These calculated values have been blurred a little, so none is exact.

Density functional theory with approximate r2SCAN (VASP, relaxed) puts the ΔΦ_Bn for the phosphorus impurity occupying silicon site 1 in plane 3, surrounded by 4 Si, at an amorphous Ti0.50Si0.50 contact on silicon (sample 3) at -0.1 eV.
In approximate r2SCAN (VASP, relaxed, k points: 4, spin orbit: False), the ΔΦ_Bn associated with Si0.5Ge0.5 contacted by amorphous Ti0.50(Si,Ge)0.50 (sample 2) with Sb in place of Ge at site 3 of plane 5 (neighboring atoms: 2 Ge, 2 Si) is -0.7 eV.
[approximate HSE06 with spin–orbit coupling] The ΔΦ_Bn for the Si0.5Ge0.5/amorphous Ti0.50(Si,Ge)0.50 interface (sample 13) with S in place of Si at site 2 of layer 3 (neighboring atoms: 1 Ge and 3 Si) is -0.6 eV.
Note on the Si0.5Ge0.5/amorphous Ti0.50(Si,Ge)0.50 interface (sample 1) with Sb in place of Si at site 1 of layer 3 (neighboring atoms: 2 Ge and 2 Si): ΔΦ_Bn with approximate r2SCAN (VASP, relaxed, spin orbit: False) is -0.62 eV.
This section concerns In for Si in plane 4 (site 1, with 4 Si as neighbours) at a contact of amorphous Ti0.50Si0.50 on Si, sample 11, whose ΔΦ_Bn in approximate HSE06 with spin–orbit coupling is 0.4 eV.
Approximate r2SCAN (Ansatz, unrelaxed) ΔΦ_Bn for B for Ge in plane 3 (site 3, with 2 Ge and 2 Si as neighbours) at a contact of amorphous Ti0.50(Si,Ge)0.50 on Si0.5Ge0.5, sample 1: 0.70 eV.
At the approximate r2SCAN (VASP, relaxed, force limit: 0.01) level, the ΔΦ_Bn for the P-on-Si substitution with 2 Ti, 2 Ge and 2 Si neighbours at the a-Ti0.33(Si,Ge)0.67-on-Si0.5Ge0.5 contact (layer 1, site 3, sample 4) is 0.1 eV.
Approximate r2SCAN (VASP, relaxed) predicts the ΔΦ_Bn for the aluminum impurity occupying silicon site 3 in plane 2, surrounded by 4 Si, at an amorphous Ti0.33Si0.67 contact on silicon (sample 1) to be about 0.1 eV.
